Estimates, from a fitted model

# ML-estimated modulus of compression [GPa]; ML-estimated Debye temperature θ_D [K]; ML-estimated rigidity [gigapascals]; ML-estimated formation enthalpy [eV per atom]; ML-estimated atomic volume [Å³]
Ge3Ru 134 370 71 -0.20 16.5
Ta0.95La0.05C0.99 (Fm-3m) 320 580 210 -0.72 11.4
CaYbSi4P7 70 400 40 -0.67 19.9
C5Ir4 270 340 110 0.20 10.9
MoO4W 246 520 110 -2.1 11.1
O6Tb2Te 150 420 64 -2.8 13.3
Ti0.03W0.97 309 380 160 -0.02 15.8
La0.06Eu0.94Ni3 110 270 46 -0.25 15.1
CHfInSc 124 360 77 -0.76 17.3
AlBHKO9P2 56 560 43 -2.6 11.1
Fe3S4Sr 48.9 280 23 -1.0 19.8
CaNa4O4 61 470 31 -1.8 14.0
Nb3.7Ge0.3 181 290 50 -0.11 17.8
V4Ni3H5 186 560 80 -0.25 8.0
CuGeK6O6 40.4 290 17 -1.7 18.5
Li15Pb3.8Si0.2 24.9 250 17 -0.36 18.4
FeH6Zn2 73 460 40 -0.03 7.3
Al0.51Pt3.49 272 250 74 -0.33 14.8
NaTbF4 78 380 35 -4.0 12.9
InO25P7Sn3 57 460 41 -2.3 13.2
Cs2O16Se3W2 30.5 240 19 -1.5 16.4
AlGe2NaO6 (C2/c) 117 580 67 -2.4 10.9
EuIr3Si7 175 400 90 -0.67 15.5
GaSn 51 230 26 -0.02 25